Estimated by a model fitted to DFT

Calculations on Ca incorporated on the Zr sublattice paired with Te incorporated on the O sublattice in monoclinic ZrO2 with surrogate HSE06 hybrid DFT yield a binding energy of the complex ((Ca_Zr–Te_O)^-2 from Ca_Zr^-2 + Te_O^0, positive means attraction) of 0.53 eV.
With estimated HSE06 hybrid DFT, we obtain for Cl incorporated on the N sublattice paired with a Cr interstitial in GaN a binding energy of the complex ((Cl_N–Cr_i)^+2 from Cl_N^+2 + Cr_i^0, positive means attraction) of 0.25 eV.
With ML-predicted HSE06 hybrid DFT, we obtain for Cu incorporated on the Zn sublattice paired with Se incorporated on the O sublattice in ZnO a binding energy of the complex (neutral defects, positive means attraction) of 0.39 eV.
With ML-estimated HSE06 hybrid DFT, we obtain for Li on Mo's site next to a vacancy of S in 2H-MoS2 in P63/mmc a binding energy of the complex ((Li_Mo–V_S)^-1 from Li_Mo^-1 + V_S^0, positive means attraction) of 1.55 eV.
Calculations on P incorporated on the Ge sublattice paired with W incorporated on the Si sublattice in zinc blende Si0.5Ge0.5 (an ordered alloy) with ML-HSE06 hybrid DFT yield a binding energy of the complex ((P_Ge–W_Si)^+2 from P_Ge^+1 + W_Si^+1, positive means attraction) of -0.15 eV.
With surrogate HSE06 hybrid DFT, we obtain for Ga incorporated on the Se sublattice paired with the Se vacancy in ZnSe a binding energy of the complex ((Ga_Se–V_Se)^-1 from Ga_Se^-1 + V_Se^0, positive means attraction) of 0.54 eV.
Calculations on Ga on O's site next to interstitial C in Si2N2O in Cmc21 with ML-predicted HSE06 hybrid DFT yield a binding energy of the complex ((Ga_O–C_i)^-1 from Ga_O^-1 + C_i^0, positive means attraction) of 2.21 eV.
Calculations on Si on La's site next to Zr on La's site in rhombohedral LaAlO3 in R-3c with surrogate HSE06 hybrid DFT yield a binding energy of the complex ((Si_La–Zr_La)^+3 from Si_La^+2 + Zr_La^+1, positive means attraction) of 0.15 eV.
With surrogate HSE06 hybrid DFT, we obtain for Cl incorporated on the F sublattice paired with Zn incorporated on the Ca sublattice in cubic CaF2 a binding energy of the complex ((Cl_F–Zn_Ca)^+3 from Cl_F^+2 + Zn_Ca^+1, positive means attraction) of 0.49 eV.
With surrogate HSE06 hybrid DFT, we obtain for interstitial Cr next to interstitial Cr in 3C-SiC in F-43m a binding energy of the complex (p-type limit, EF = Ev, positive means attraction) of -1.33 eV.
Calculations on Zr incorporated on the In sublattice paired with a Li interstitial in InP with ML-predicted HSE06 hybrid DFT yield a binding energy of the complex (neutral defects, positive means attraction) of -0.32 eV.
Calculations on Si incorporated on the Hf sublattice paired with a K interstitial in baddeleyite-type HfO2 with estimated HSE06 hybrid DFT yield a binding energy of the complex (EF = Ev + Eg/2, positive means attraction) of 0.9 eV.
Calculations on P incorporated on the Ce sublattice paired with the Ce vacancy in ceria (CeO2) in Fm-3m with estimated HSE06 hybrid DFT yield a binding energy of the complex ((P_Ce–V_Ce)^-3 from P_Ce^+1 + V_Ce^-4, positive means attraction) of 1.49 eV.
With ML-predicted HSE06 hybrid DFT, we obtain for O incorporated on the S sublattice paired with an O interstitial in zinc blende ZnS in F-43m a binding energy of the complex ((O_S–O_i)^+1 from O_S^0 + O_i^+1, positive means attraction) of 0.78 eV.
With estimated HSE06 hybrid DFT, we obtain for Cl incorporated on the O sublattice paired with P incorporated on the O sublattice in tetragonal rutile SnO2 a binding energy of the complex ((Cl_O–P_O)^0 from Cl_O^+1 + P_O^-1, positive means attraction) of 0.73 eV.
Calculations on Ga incorporated on the Al sublattice paired with a N interstitial in α-Al2O3 with ML-predicted HSE06 hybrid DFT yield a binding energy of the complex ((Ga_Al–N_i)^0 from Ga_Al^0 + N_i^0, positive means attraction) of 0.05 eV.